Rough figures, taken from calculations and perturbed at random

Task: estimate the approximate HSE result for the hydrogen-fluorine pair (H_i–F_O) in theta-Al2O3.
Answer: pairing energy for (F_O–H_i)^2- from F_O^- + H_i^- (energy released on pairing) -0.08 eV

Task: estimate the approximate HSE result for the yttrium-aluminum pair (Y_Zr–Al_Zr) in monoclinic ZrO2 in P21/c.
Answer: pairing energy for (Al_Zr–Y_Zr)^2- from Al_Zr^- + Y_Zr^- (energy released on pairing) 0.13 eV

Task: estimate the approximate HSE result for interstitial hydrogen complexed with a vanadium atom occupying a silicon lattice site in 4H-SiC in P63mc.
Answer: pairing energy for neutral defects (energy released on pairing) 2.22 eV

Q: What does approximate HSE give for the gallium-zinc pair (Ga_i–Zn_Ga) in GaN (remark: Zn_Ga–Ga_i(0) has rearranged away from the named sites)?
A: The pairing energy for neutral defects (energy released on pairing) is 4.05 eV.

Q: What does approximate HSE give for the nitrogen-fluorine pair (N_O–F_O) in ferroelectric orthorhombic HfO2?
A: The pairing energy for neutral defects (energy released on pairing) is 3.84 eV.